ML-r2SCAN meta-GGA predicts that In on diamond(001) has an interfacial energy per unit area (γ_int) of 4.30 J m⁻².